These calculated values have been blurred a little, so none is exact

{"compound": "ZrHfO4", "space_group": "Pc", "system": "Sc-Ti pair (Sc_Hf–Ti_Hf), an ordered alloy", "method": "approximate HSE06", "remark": "the host may rearrange around Sc_Hf–Ti_Hf(+2); the host may rearrange around Sc_Hf(+1)", "pairing energy for Sc_Hf[+] + Ti_Hf[+] -> (Sc_Hf–Ti_Hf)[2+] (> 0 is attractive) [eV]": 0.1}
{"compound": "monoclinic Ga2O3", "system": "C-vacancy pair (C_O–V_O)", "method": "approximate HSE06", "pairing energy for C_O[0] + V_O[0] -> (C_O–V_O)[0] (> 0 is attractive) [eV]": 0.35}
{"compound": "ZnGaInO4", "space_group": "P2/m", "system": "Si-Sn pair (Si_Ga–Sn_Ga), an ordered alloy", "method": "approximate HSE06", "pairing energy for Si_Ga[+] + Sn_Ga[+] -> (Si_Ga–Sn_Ga)[2+] (> 0 is attractive) [eV]": -0.33}
{"compound": "monoclinic HfO2", "system": "Ba-H pair (Ba_Hf–H_i)", "method": "approximate HSE06", "pairing energy for Ba_Hf[2−] + H_i[−] -> (Ba_Hf–H_i)[3−] (> 0 is attractive) [eV]": 0.28}
{"compound": "cubic Y2O3", "system": "F-vacancy pair (F_O–V_Y)", "method": "approximate HSE06", "remark": "the host may rearrange around F_O–v_Y(+2); the host may rearrange around v_Y(+1)", "pairing energy for F_O[+] + V_Y[+] -> (F_O–V_Y)[2+] (> 0 is attractive) [eV]": 1.05}
{"compound": "cubic Sc2O3", "space_group": "Ia-3", "system": "Mg-Si pair (Mg_Sc–Si_Sc)", "method": "approximate HSE06", "pairing energy for Mg_Sc[−] + Si_Sc[−] -> (Mg_Sc–Si_Sc)[2−] (> 0 is attractive) [eV]": -0.31}
{"compound": "diamond cubic Si", "space_group": "Fd-3m", "system": "Sn on Si's site next to interstitial Li", "method": "approximate HSE06", "pairing energy for neutral pair from neutral constituents (> 0 is attractive) [eV]": -0.35}
{"compound": "rutile GeO2", "space_group": "P42/mnm", "system": "As on Ge's site next to F on O's site", "method": "approximate HSE06", "pairing energy for Fermi level in the middle of the gap (> 0 is attractive) [eV]": -1.15}
{"compound": "2H-WS2", "space_group": "P63/mmc", "system": "N on S's site next to a vacancy of S", "method": "approximate HSE06", "pairing energy for N_S[0] + V_S[0] + h⁺ -> (N_S–V_S)[+] (> 0 is attractive) [eV]": 1.07}
{"compound": "alpha-Al2O3", "space_group": "R-3c", "system": "Zn-H pair (Zn_Al–H_i)", "method": "approximate HSE06", "pairing energy for Zn_Al[−] + H_i[−] -> (Zn_Al–H_i)[2−] (> 0 is attractive) [eV]": -0.49}
{"compound": "tetragonal SrTiO3", "space_group": "I4/mcm", "system": "La on Sr's site next to a vacancy of O", "method": "approximate HSE06", "remark": "sensitive to the host's soft mode; the perfect host can distort, which the reference lacks", "pairing energy for neutral pair from neutral constituents (> 0 is attractive) [eV]": -0.47}
{"compound": "h-BN", "space_group": "P63/mmc", "system": "B on N's site next to Si on B's site", "method": "approximate HSE06", "remark": "B_N(+1) may not be converged", "pairing energy for Fermi level at the valence band maximum (> 0 is attractive) [eV]": 0.17}